Surrogate-model predictions for materials that may not exist:

| crystal | functional | interfacial energy per unit area (γ_int) [J/m2] |
|---|---|---|
| MgRh/GaSb(100) | ML-r²SCAN | -0.04 |
| ScCo2/H-terminated diamond(110) | ML-r²SCAN | 1.22 |
| YPt2/Si(111) | ML-r²SCAN | -0.18 |
| RuGa/diamond(111) | ML-r²SCAN | 3.31 |
| RhGa/Si(110), with Sr segregated at the interface | ML-r²SCAN | 0.11 |
| CoAl/AlSb(001) | ML-r²SCAN | 1.23 |
| NbPd3/3C-SiC(110) | ML-r²SCAN | 1.79 |
| NbAl3/O-terminated diamond(111) | ML-r²SCAN | -5.70 |
| Ta on 3C-SiC(001) | ML-r²SCAN | 1.48 |
| PtGe on In2AsP(001) | ML-r²SCAN | 0.63 |
| MoIr on 3C-SiC(001) | ML-r²SCAN | 1.86 |
| Ti5Te4/6H-SiC(000-1) | ML-r²SCAN | 1.57 |
| Ta2Si/β-Ga2O3(100) | ML-r²SCAN | 0.40 |
| TaGe2/Ge(100) | ML-r²SCAN | 1.26 |
| IrSn2/H-terminated diamond(100) | ML-r²SCAN | 1.12 |
| PdZn/AlGaN2(10-10) | ML-r²SCAN | 2.03 |
| Pd2Ge/β-Ga2O3(001) | ML-r²SCAN | 1.83 |
| Sc2Sb on InGaAs2(001) | ML-r²SCAN | -0.84 |
| Zr2Rh/Si(100), with Pt segregated at the interface | ML-r²SCAN | -0.76 |
| ErSb/AlSb(001) | ML-r²SCAN | 0.68 |
| Hf2Pd/InP(100) | ML-r²SCAN | -0.25 |
| Yb3Si5/F-terminated diamond(110) | ML-r²SCAN | -4.46 |
| TaB2/N-terminated diamond(100) | ML-r²SCAN | 2.64 |
| NbSi2/ZnS(110) | ML-r²SCAN | 1.44 |
| PtSn2 on AlAs(001) | ML-r²SCAN | 0.79 |
| NiAl/AlGaAs2(001) | ML-r²SCAN | 1.35 |
| Mg2Er/O-terminated diamond(111) | ML-r²SCAN | -6.24 |
| VRh3/Ga2AsSb(110) | ML-r²SCAN | 0.32 |
| TiH2/c-BN(110) | ML-r²SCAN | 2.62 |
| Ta2AlC on ZnO(0001) | ML-r²SCAN | -3.33 |
| YIr on InAlAs2(001) | ML-r²SCAN | -0.26 |
| HfN on Ge(111) | ML-r²SCAN | 1.28 |